Surrogate-model predictions

estimated r²SCAN+rVV10 predicts that the CuAu(001) [P4/mmm]/PtSn(10-11) [P63/mmc] interface has a work of separation of 3.13 J/m².

estimated r²SCAN+rVV10 predicts that the CuAu(001) [P4/mmm]/RuP2(010) [Pnnm] interface (remark: this method failed a lab check: work of separation) has a work of separation of 2.7 J/m².